Machine-learning estimates, not calculations

{"formula": "4H-SiC", "sg": "P63mc", "case": "Sn on Si's site next to a vacancy of C", "xc": "ML-HSE06", "remark": "shallow levels aren't counted", "acceptor ionization energy (1-/0) [eV]": 2.59}
{"formula": "α-Al₂O₃", "case": "Y-Te pair (Y_Al–Te_O)", "xc": "estimated HSE06", "remark": "shallow levels aren't counted", "(0/1+) donor level above the valence band [eV]": 2.36}
{"formula": "rutile TiO2", "sg": "P42/mnm", "case": "Ca on Ti's site next to Cl on O's site", "xc": "estimated HSE06", "remark": "shallow levels aren't counted", "(1+/3+) transition level above the valence band [eV]": 0.47}
{"formula": "polar orthorhombic HfO₂", "sg": "Pca2₁, #29", "case": "Cr-Ta pair (Crᵢ–Ta_Hf)", "xc": "ML-HSE06", "remark": "shallow levels aren't counted", "(4-/3-) transition level above the valence band [eV]": 5.4}